Approximate values: calculated results with some random noise added.

The approximate HSE06 with spin–orbit coupling value of the hole barrier from the first layer into the second for CdS0.875Se0.125/CdS0.625Se0.1875Te0.1875 on InP(001) is -0.6 eV.
For a system consisting of the In0.0625Ga0.9375As0.75P0.25–GaAsP (6.25% P) heterointerface, pseudomorphic on GaAs(001), the approximate HSE06 with spin–orbit coupling hole barrier from the first layer into the second is -0.06 eV.
Based on approximate HSE06 with spin–orbit coupling, the hole barrier from the first layer into the second for the CdMgTe (75% Cd)–CdMgTe (25% Cd) heterointerface, pseudomorphic on Hg0.3125Cd0.6875Te(001) is estimated at 0.4 eV.
The value we adopt for the approximate HSE06 with spin–orbit coupling hole barrier from the first layer into the second of the Zn0.25Mg0.75S0.625Te0.375–magnesium selenide heterointerface, pseudomorphic on MgSe(001) is 1.08 eV.
[approximate HSE06 with spin–orbit coupling] The hole barrier from the first layer into the second for the InAlP (37.5% In)–GaAsP (37.5% P) heterointerface, pseudomorphic on GaAs(001) is -1.0 eV.
Entry for AlAs0.5Sb0.5/AlAs0.3125Sb0.6875 on InP(110): approximate HSE06 with spin–orbit coupling hole barrier from the first layer into the second = -0.26 eV.
[approximate HSE06 with spin–orbit coupling] The hole barrier from the first layer into the second for the SiGe (93.75% Ge)–magnesium sulfide heterointerface, pseudomorphic on GaAs(110) is about 3.22 eV.
The hole barrier from the first layer into the second for the Zn0.8125Mg0.1875S0.0625Se0.9375–GeSn (6.25% Sn) heterointerface, pseudomorphic on GaAs(110), according to approximate HSE06 with spin–orbit coupling, is about -2.0 eV.
[approximate HSE06 with spin–orbit coupling] The hole barrier from the first layer into the second for the Hg0.3125Zn0.6875S0.75Se0.25–ZnSeTe (18.75% Te) heterointerface, pseudomorphic on GaAs(001) is -0.5 eV.
Within the approximate HSE06 with spin–orbit coupling approximation, the hole barrier from the first layer into the second for GaSb/Al0.4375Ga0.5625Sb on GaSb(001) takes the value about 0.51 eV.
